# Output of a DFT surrogate for possibly hypothetical materials

ML-r2SCAN run on Fe2Os3Al (P-3m1), neutral Al vacancy, Al-rich finished: defect formation energy = 3.6 eV
ML-r2SCAN run on Hf3Co2Ir (Cmmm), neutral Co vacancy, Co-rich finished: defect formation energy = 1.4 eV
ML-r2SCAN run on Rb4Mg3F10 (I4/mmm), neutral Rb vacancy, Rb-rich finished: defect formation energy = 7.4 eV
ML-r2SCAN+U run on RaFeSi4O10 (P4/ncc), neutral O vacancy, O-rich finished: defect formation energy = 5.7 eV
ML-r2SCAN run on TbFe6Sn6 (Cmcm), neutral Tb vacancy, Tb-rich finished: defect formation energy = 2.5 eV
ML-r2SCAN run on V2CBi (P63/mmc), neutral vanadium vacancy, V-rich finished: defect formation energy = 1.4 eV
ML-r2SCAN+U run on FeMoF6 (P-3m1), neutral F vacancy, F-rich finished: defect formation energy = 5.1 eV
ML-r2SCAN run on ScEuSe2 (R-3m), neutral Se vacancy, Se-rich finished: defect formation energy = 4.8 eV
ML-r2SCAN run on K2Ca2PoO6 (C2/m), neutral O vacancy, O-rich finished: defect formation energy = 2.1 eV
ML-r2SCAN+rVV10 run on CuSnAsS (R3m), neutral Sn vacancy, Sn-rich finished: defect formation energy = 1.7 eV
ML-r2SCAN+rVV10 run on AuGa5Te8 (P-42m), neutral Te vacancy, Te-rich finished: defect formation energy = 1.4 eV
ML-r2SCAN+rVV10 run on La4SiAs2Te (P2/m), neutral Te vacancy, Te-rich finished: defect formation energy = 4.3 eV
ML-r2SCAN+rVV10 run on NaScTe2 (R-3m), neutral Te vacancy, Te-rich finished: defect formation energy = 3.8 eV
ML-r2SCAN+rVV10 run on Sc4BiSb3 (I4/mmm), neutral Sc vacancy, Sc-rich finished: defect formation energy = 3.7 eV
ML-r2SCANh run on HgBiSe2 (R-3m), neutral Se vacancy, Se-rich finished: defect formation energy = 0.8 eV
ML-r2SCAN run on MoCr2CoAl2 (P1), neutral Mo vacancy, Mo-rich finished: defect formation energy = 1.8 eV
ML-r2SCAN run on Mo6Sc3GaN2 (P21), neutral N vacancy, N-rich finished: defect formation energy = 3.3 eV
ML-r2SCAN+U run on Y8SnSb3O20 (P21/c), neutral O vacancy, O-rich finished: defect formation energy = 2.9 eV
ML-r2SCAN run on Mg2AlB5 (R-3m), neutral B vacancy, B-rich finished: defect formation energy = 2.2 eV
ML-r2SCAN+U run on praseodymium orthoniobate (PrNbO4) (I41/a), neutral O vacancy, O-rich finished: defect formation energy = 6.3 eV
ML-r2SCAN run on Li2NiSn (F-43m), neutral Li vacancy, Li-rich finished: defect formation energy = 0.8 eV
ML-r2SCAN+D4 run on SnBi4Te7 (P-3m1), neutral Te vacancy, Te-rich finished: defect formation energy = 1.7 eV
ML-r2SCAN run on Sc2HfN3 (P-3m1), neutral N vacancy, N-rich finished: defect formation energy = 4.4 eV
ML-r2SCAN run on Ca9Sn3Te2 (P-3m1), neutral Ca vacancy, Ca-rich finished: defect formation energy = 1.0 eV
ML-r2SCAN run on ZrTiSn (P-62m), neutral Zr vacancy, Zr-rich finished: defect formation energy = 3.0 eV
ML-r2SCAN run on YPt2In (Fm-3m), neutral Y vacancy, Y-rich finished: defect formation energy = 3.5 eV
ML-r2SCAN run on pyrochlore In2Ir2O7, neutral O vacancy, O-rich finished: defect formation energy = 2.9 eV
ML-r2SCAN run on Co2NiAlC (P4/mmm), neutral Ni vacancy, Ni-rich finished: defect formation energy = 1.2 eV
ML-r2SCAN run on TeMo4S8 (R3m), neutral S vacancy, S-rich finished: defect formation energy = 2.7 eV
ML-r2SCAN run on Bi7Ta3S18 (P1), neutral S vacancy, S-rich finished: defect formation energy = 0.9 eV
ML-r2SCAN run on FeCo (P63/mmc), neutral Co vacancy, Co-rich finished: defect formation energy = 1.8 eV
ML-r2SCAN+rVV10 run on Bi7RuBr12 (R-3), neutral Ru vacancy, Ru-rich finished: defect formation energy = 0.6 eV